Surrogate-model predictions

{"formula": "monoclinic ZrO2", "case": "nearest-neighbor pair of Ti in place of one Zr atom and a Ba_Zr substitution", "xc": "surrogate HSE06", "remark": "shallow levels aren't counted", "(-2/-3) level measured from the valence band maximum [eV]": 4.38}
{"formula": "InP", "sg": "F-43m", "case": "Pd_i in the +2 charge state, zinc-blende", "xc": "estimated HSE06", "migration barrier [eV]": 0.94}
{"formula": "rutile TiO2", "sg": "P42/mnm", "case": "1NN complex of the Zr_Ti substitutional defect with F at a site normally held by O", "xc": "ML-predicted HSE06", "association energy for F_O(0) + Zr_Ti(0) → F_O–Zr_Ti(0) [eV]": -0.08}
{"formula": "bixbyite Y2O3", "case": "nearest-neighbor pair of substitutional Sc on the Y sublattice and Be substituting for Y", "xc": "ML-HSE06", "binding energy (positive if they attract) (Be_Y(+1) + Sc_Y(0) → Be_Y–Sc_Y(+1)) [eV]": 0.37}
{"formula": "cubic BN", "case": "nearest-neighbor pair of a beryllium atom at an interstitial site and silicon in place of one boron atom", "xc": "estimated HSE06", "remark": "shallow levels aren't counted", "0/-1 level, VBM-referenced [eV]": 5.33}
{"formula": "ferroelectric orthorhombic HfO2", "case": "Al on Hf's site next to S on O's site", "xc": "ML-predicted HSE06", "fixed-charge binding energy for Al_Hf(-1) + S_O(0) → Al_Hf–S_O(-1) [eV]": 1.08}
{"formula": "molybdenite (MoS2)", "sg": "P63/mmc", "case": "Se on S's site next to Sn on Mo's site", "xc": "ML-HSE06", "pair binding energy (Se_S(0) + Sn_Mo(-1) → Se_S–Sn_Mo(-1)) [eV]": -0.03}
{"formula": "diamond-cubic Ge", "sg": "Fd-3m", "case": "Li substituting for Ge paired with the Ni interstitial at nearest-neighbour distance", "xc": "estimated HSE06", "binding energy (positive if they attract) (Li_Ge(-1) + Ni_i(0) + h⁺ → Li_Ge–Ni_i(0)) [eV]": 1.26}
{"formula": "C", "sg": "Fd-3m", "case": "Fe migration by the vacancy mechanism, diamond-cubic, on C's site, paired with a vacancy of C, charge +1", "xc": "ML-r2SCAN", "activation energy for migration [eV]": 7.8}
{"formula": "rutile GeO2", "case": "complex of a tantalum atom occupying a germanium site and an extra, interstitial lithium atom", "xc": "estimated HSE06", "equilibrium binding energy at the valence band's top [eV]": -0.29}
{"formula": "wurtzite GaN", "case": "nearest-neighbour configuration of N at an interstitial site and Be on the Ga sublattice", "xc": "surrogate HSE06", "binding energy for Be_Ga(0) + N_i(+1) → Be_Ga–N_i(+1) [eV]": 2.21}
{"formula": "zinc-blende GaAs", "case": "Fe at a Ga site next to substitutional S on the As sublattice", "xc": "estimated HSE06", "remark": "shallow levels aren't counted", "location of ε(+1/0) above the valence band edge [eV]": 0.04}
{"formula": "α-quartz SiO2", "case": "interstitial F next to interstitial Fe", "xc": "surrogate HSE06", "charge-neutral pair binding energy [eV]": 3.91}
{"formula": "bixbyite In2O3", "case": "Ba atom occupying an In site next to W in place of one In atom", "xc": "ML-predicted HSE06", "binding energy of the complex formed via Ba_In(-1) + W_In(+3) → Ba_In–W_In(+2) [eV]": 1.31}
{"formula": "4H-SiC", "case": "complex of Re on the Si sublattice and a single P atom replacing C at nearest-neighbour separation", "xc": "ML-predicted HSE06", "neutral complex dissociation energy [eV]": 1.57}
{"formula": "BAs", "case": "Ti_B bound to a nearest-neighbour B vacancy carrying total charge -4, zinc-blende", "xc": "ML-predicted r2SCAN", "hopping barrier for long-range diffusion [eV]": 3.68}
{"formula": "wurtzite ZnO", "case": "single As atom replacing O immediately neighbouring substitutional F on the O site", "xc": "ML-estimated HSE06", "remark": "shallow levels aren't counted", "+2/+1 level below the conduction band minimum [eV]": 1.99}
{"formula": "zinc-blende GaP", "case": "Au interstitial, q = +1", "xc": "ML-r2SCAN", "diffusion barrier [eV]": 0.51}
{"formula": "hexagonal La2O3", "sg": "P-3m1", "case": "Ca-on-La substitution with Si at a site normally held by La as its nearest neighbour", "xc": "estimated HSE06", "binding energy (positive if they attract) (Ca_La(+1) + Si_La(+1) → Ca_La–Si_La(+2)) [eV]": 0.62}
{"formula": "ZnTe", "sg": "F-43m", "case": "Sc on Zn's site next to Zr on Zn's site", "xc": "surrogate HSE06", "binding energy of the pair in charge state +3 [eV]": -0.46}
{"formula": "zinc-blende CdTe", "case": "Ag occupying one Cd site in the first coordination shell of As occupying one Cd site", "xc": "ML-predicted HSE06", "binding energy of the complex formed via Ag_Cd(-1) + As_Cd(-1) → Ag_Cd–As_Cd(-2) [eV]": -0.18}
{"formula": "β-Ga2O3", "sg": "C2/m", "case": "Mo_Ga-V_Ga pair", "xc": "ML-predicted HSE06", "pair binding energy at total charge +2 [eV]": 1.69}
{"formula": "β-Si3N4", "case": "nearest-neighbor pair of zirconium on the silicon site and a lanthanum atom occupying a silicon site", "xc": "estimated HSE06", "energy gain upon La_Si(-1) + Zr_Si(0) → La_Si–Zr_Si(-1) [eV]": 0.2}
{"formula": "rhombohedral LaAlO3", "sg": "R-3c", "case": "substitutional Si on the Al sublattice paired with W on the La site", "xc": "ML-estimated HSE06", "remark": "shallow levels aren't counted", "E(+2/+1) − E_VBM [eV]": 4.01}